Estimates for ideal, clean interfaces

1. Pna21 ZnGeN2(100) on Pm-3m KMgF3(100): surrogate r²SCAN+rVV10 work of separation W_sep 0.9 J/m^2
2. P42/mnm MnO2(100) on Fm-3m GeTe(100): surrogate r²SCAN+rVV10 work of separation W_sep 0.9 J/m^2
3. Hf(0001) on WSi-ended W5Si3(110) (W5Si3 structure): surrogate r²SCAN+rVV10 (remark: this method has passed no lab check, and failed one on pairs that react) work of separation W_sep 4.4 J/m^2
4. P4/nmm TaMoN(001) on top of Fm-3m Cu(100): surrogate r²SCAN+rVV10 work of separation W_sep 2 J/m^2
5. I4/m Zr5Te4(110) on I4/mmm TiAl3(001): surrogate r²SCAN+rVV10 work of separation W_sep 1.9 J/m^2
6. R-3m PtCoO2(01-12) on top of P63/m Ti3Se4(10-10): surrogate r²SCAN+rVV10 work of separation W_sep 1.8 J/m^2
7. Pd(001) on HfO2(101) (tetragonal zirconia structure): surrogate r²SCAN+rVV10 (remark: this method failed a lab check: a work of adhesion's change between two substrates) work of separation W_sep 1.4 J/m^2
8. P63/mmc WS2(0001) on top of P63mc GaN(10-10): surrogate r²SCAN+rVV10 work of separation W_sep 0.4 J/m^2
9. I4/mcm Co2B(110) on top of P21/m Ir4Si5(001): surrogate r²SCAN+rVV10 work of separation W_sep 5.1 J/m^2
10. P63/mmc Sr(0001) on R-3 Mo3Te4(10-11): surrogate r²SCAN+rVV10 work of separation W_sep 1.8 J/m^2
11. Fm-3m Cu(110) on top of P6222 TaGe2(10-10): surrogate r²SCAN+rVV10 work of separation W_sep 2.9 J/m^2
12. I4/mmm Pt2Si(112) on top of R3m NiS(02-21): surrogate r²SCAN+rVV10 work of separation W_sep 1.7 J/m^2
13. P63/mmc Hf2S(0001) on top of Pm-3m ScAl3(111): surrogate r²SCAN+rVV10 work of separation W_sep 3.2 J/m^2
14. Pm-3m TbZn(100) on Imma BaAg2(011): surrogate r²SCAN+rVV10 work of separation W_sep 1.7 J/m^2
15. Im-3m Na(100) on top of P-3m1 BaMg2Bi2(0001): surrogate r²SCAN+rVV10 (remark: this method failed a lab check: work of separation) work of separation W_sep 0.6 J/m^2
16. Pnma YFeO3(100) on top of Fm-3m K2Pt(110): surrogate r²SCAN+rVV10 work of separation W_sep 1.4 J/m^2